Surrogate-model predictions for real and hypothetical materials:

[ML-r²SCAN+rVV10] 2L-NiI2 (remark: this method failed a lab check): work of separation = 0.228 J/m²
[ML-r²SCAN+rVV10] bilayer Ca3Cu2O4Cl2 (remark: this method failed a lab check): work of separation = 0.323 J/m²